Formula & Symmetry & Case & Functional & Migration barrier [eV] \\
\hline
cubic Zr7Ag & Fm-3m & Zr interstitial migration, path: the easiest & ML-r2SCAN on a learned potential's paths & 0.33 \\
Ca4Ni3CoSi8O24 & P2 & Co migration by the interstitial mechanism, charge: 1, path: the easiest & ML-HSE06 on a learned potential's paths & 1.32 \\
trigonal YCdPSe & P3m1 & Cd vacancy (v_Cd) diffusion, ion charge: 3, path: the easiest & ML-r2SCAN+rVV10 on a learned potential's paths & 0.83 \\
Ca2Pt2Al & C2/c & Ca migration by the interstitial mechanism, path: the easiest & ML-r2SCAN on a learned potential's paths & 0.26 \\
rock-salt copper monoxide & - & Cu interstitial migration, ion charge: 2, path: the easiest & ML-r2SCAN on a learned potential's paths & 0.32 \\
cubic MgZn7Se8 & F-43m & Zn interstitial migration, ion charge: 1, path: the easiest & ML-HSE06 on a learned potential's paths & 0.68 \\
tetragonal Mg3SiSe5 & I4/mcm & Mg vacancy (v_Mg) diffusion, ion charge: 2, path: the easiest & ML-HSE06 on a learned potential's paths & 0.58 \\
Tb3ErO6 & R-3 & O migration by the interstitial mechanism, charge: -2, path: the easiest & ML-HSE06 on a learned potential's paths & 1.14 \\
orthorhombic SrMnO2 & Cmc21 & Mn vacancy (v_Mn) diffusion, ion charge: 2, path: the easiest & ML-r2SCAN on a learned potential's paths & 1.19 \\
ZrV2O6 & Pnma & O migration by the vacancy mechanism, path: the easiest & ML-r2SCAN+U on a learned potential's paths & 0.45 \\
MgTa2F12 & P-1 & F migration by the vacancy mechanism, charge: -1, path: the easiest & ML-HSE06 on a learned potential's paths & 0.47 \\
triclinic C6H4AgN5 & P-1 & Ag vacancy (v_Ag) diffusion, ion charge: 2, path: the easiest & ML-HSE06 on a learned potential's paths & 1.07 \\
MgSe & F-43m & Mg migration by the vacancy mechanism, charge: 2, path: the easiest & ML-HSE06 on a learned potential's paths & 0.77 \\
Cu3Sn & P63/mmc & Cu migration by the interstitial mechanism, path: the easiest & ML-r2SCAN on a learned potential's paths & 0.09 \\
double perovskite calcium magnesium tungstate & - & Mg vacancy (v_Mg) diffusion, ion charge: 2, path: the easiest & ML-HSE06 on a learned potential's paths & 3.52 \\
monoclinic Y2Zr2N3 & C2/m & N interstitial migration, path: the easiest & ML-r2SCAN on a learned potential's paths & 1.23 \\
tetragonal Mn4Cu5 & I4/mmm & Cu interstitial migration, path: the easiest & ML-r2SCAN on a learned potential's paths & 0.18 \\
orthorhombic BeZnCu4Si2S8 & Pmn21 & Cu interstitial migration, ion charge: 1, path: the easiest & ML-HSE06 on a learned potential's paths & 0.15 \\
rhombohedral MgAl4Ru7 & R-3m & Ru interstitial migration, path: the easiest & ML-r2SCAN on a learned potential's paths & 0.49 \\
monoclinic ScSi2O6 & P2/c & O vacancy (v_O) diffusion, ion charge: -2, path: the easiest & ML-r2SCAN on a learned potential's paths & 0.92 \\
Ba3NdRhO6 & R-3c & Ba migration by the vacancy mechanism, charge: 2, path: the easiest & ML-HSE06 on a learned potential's paths & 1.62 \\
tetragonal tantalum monoarsenide & I41md & As interstitial migration, path: the easiest & ML-r2SCAN on a learned potential's paths & 0.91 \\
CaTa2O6 & Pnma & O migration by the interstitial mechanism, charge: 1, path: the easiest & ML-r2SCAN on a learned potential's paths & 1.10 \\
rhombohedral Sr3LaRhO6 & R-3c & O vacancy (v_O) diffusion, ion charge: -2, path: the easiest & ML-HSE06 on a learned potential's paths & 0.84 \\